Learned estimates of DFT results for real and hypothetical materials (not simulated directly):

According to ML-r²SCAN, Sr3Al13CrAg6 (P63mc) has an interband ε2 (0.75 eV) of 51.

At the ML-r²SCAN level, Na3HfTe4 (P-43m) shows an interband ε2 (0.75 eV) of 1.70.

According to ML-r²SCAN, Ba2Pd6GaB (R-3m) has an interband ε2 (0.75 eV) of 29.4.

At the ML-r²SCAN level, V2Co2Ni5 (P-1) shows an interband ε2 (0.75 eV) of 70.

At the ML-r²SCAN level, ZrPdZn (P63/mmc) shows an interband ε2 (0.75 eV) of 41.1.

At the ML-r²SCAN level, Ta5RuRh4 (P4/mmm) shows an interband ε2 (0.75 eV) of 34.7.

According to ML-r²SCAN, Y5Mg10PaRe4 (P3m1) has an interband ε2 (0.75 eV) of 60.

At the ML-r²SCAN level, Ni2SnPd (I4mm) shows an interband ε2 (0.75 eV) of 48.5.

At the ML-r²SCAN+rVV10 level, PdIn6Bi2 (P-62m) shows an interband ε2 (0.75 eV) of 95.

At the ML-r²SCAN level, VNi7PtRh7W3 (Pm) shows an interband ε2 (0.75 eV) of 75.

At the ML-r²SCAN level, Sc3NiPd2Ga3 (P-62m) shows an interband ε2 (0.75 eV) of 27.4.

At the ML-r²SCAN level, Hf6ZrIn (Amm2) shows an interband ε2 (0.75 eV) of 60.